# Learned estimates of DFT results for known or invented materials (not first-principles results)

Compound, Symmetry, Case, Theory, Remark, Result
orthorhombic O3Sr2Zn, Pnma, "lithium-for-strontium substitution (LiSr), at the defect's most favorable μ limit", ML-r2SCAN with HSE06 band edges, further charges may be stable, formation energy with Fermi level in mid gap 0.43 eV
Ti5Si4(100) contact on cubic La2O3(110), -, -, ML-r2SCAN+rVV10 with HSE06 band edges, this method failed a lab check, electron barrier 1.01 eV
orthorhombic BaPtSr3, Cmc21, -, ML-r2SCAN+rVV10, -, shear modulus 8.7 GPa
cubic GePtTi, F-43m, "interstitial germanium (Ge_i) diffusion, path: the easiest", ML-HSE06 on a learned potential's paths, -, migration barrier 1.16 eV